Si0.125Ge0.875/Si0.375Ge0.625 on Ge(110) was studied in ML-HSE06+SOC (remark: this method failed a lab check), where its Ec(second layer) - Ec(first layer) equals -0.07 eV.
Within ML-HSE06+SOC, the interface of AlGaAs (Al fraction 0.5625) with Al0.0625Ga0.9375As0.625Sb0.375, strained to GaP (110) (remark: this method failed a lab check) is found to have an Ec(second layer) - Ec(first layer) of -0.03 eV.
In0.1875Al0.25Ga0.5625As/GaAs0.375P0.625 on Al0.375Ga0.625As(001) was studied in ML-HSE06+SOC (remark: this method failed a lab check), where its Ec(second layer) - Ec(first layer) equals 0.15 eV.
Within ML-HSE06+SOC, the interface of In0.1875Ga0.8125As0.75P0.25 with In0.3125Al0.5625Ga0.125As, strained to Al0.875Ga0.125P (110) (remark: this method failed a lab check) is found to have an Ec(second layer) - Ec(first layer) of -0.18 eV.
the interface of GeSn (Sn fraction 0.03125) with SiGe (Ge fraction 0.40625), strained to Si0.75Ge0.25 (001) was studied in ML-HSE06+SOC (remark: this method failed a lab check), where its Ec(second layer) - Ec(first layer) equals -0.22 eV.
the interface of In0.375Ga0.625As0.4375Sb0.5625 with InAlSb (In fraction 0.0625), strained to InP0.625Sb0.375 (001) was studied in ML-HSE06+SOC (remark: this method failed a lab check), where its Ec(second layer) - Ec(first layer) equals 0.99 eV.
the interface of In0.6875Ga0.3125As0.875P0.125 with In0.5Al0.375Ga0.125As, strained to InAs (001) was studied in ML-HSE06+SOC (remark: this method failed a lab check), where its Ec(second layer) - Ec(first layer) equals 0.40 eV.
Within ML-HSE06+SOC, the interface of InAlSb (In fraction 0.875) with InSb, strained to InAs (001) (remark: this method failed a lab check) is found to have an Ec(second layer) - Ec(first layer) of -0.14 eV.
CdTe/Hg0.3125Cd0.6875S0.5Te0.5 on CdTe(110) was studied in ML-HSE06+SOC (remark: this method failed a lab check), where its Ec(second layer) - Ec(first layer) equals -0.89 eV.
the interface of Zn0.625Cd0.375Se0.4375Te0.5625 with InAlP (In fraction 0.75), strained to CdSe0.75Te0.25 (110) was studied in ML-HSE06+SOC (remark: this method failed a lab check), where its Ec(second layer) - Ec(first layer) equals -0.30 eV.
the interface of Al0.5625Ga0.4375As0.6875Sb0.3125 with Al0.625Ga0.375As0.5625P0.4375, strained to GaAs (001) was studied in ML-HSE06+SOC (remark: this method failed a lab check), where its Ec(second layer) - Ec(first layer) equals -0.19 eV.
Within ML-HSE06+SOC, the interface of InAsP (P fraction 0.625) with In0.0625Ga0.9375As0.3125Sb0.6875, strained to InAs (001) (remark: this method failed a lab check) is found to have an Ec(second layer) - Ec(first layer) of 0.24 eV.
Within ML-HSE06+SOC, the interface of SiGe (Ge fraction 0.96875) with SiGe (Ge fraction 0.40625), strained to In0.125Ga0.875As (110) (remark: this method failed a lab check) is found to have an Ec(second layer) - Ec(first layer) of -0.13 eV.
the interface of GaAsP (P fraction 0.5625) with AlAs, strained to In0.25Al0.75As (001) was studied in ML-HSE06+SOC (remark: this method failed a lab check), where its Ec(second layer) - Ec(first layer) equals -0.01 eV.
Within ML-HSE06+SOC, the interface of AlAsP (P fraction 0.125) with Al0.8125Ga0.1875As0.625P0.375, strained to GaAs (001) (remark: this method failed a lab check) is found to have an Ec(second layer) - Ec(first layer) of -0.03 eV.
Within ML-HSE06+SOC, the interface of Al0.5625Ga0.4375As0.625P0.0625Sb0.3125 with Hg0.125Mg0.875S0.125Se0.875, strained to Hg0.4375Cd0.5625S (110) (remark: this method failed a lab check) is found to have an Ec(second layer) - Ec(first layer) of -0.35 eV.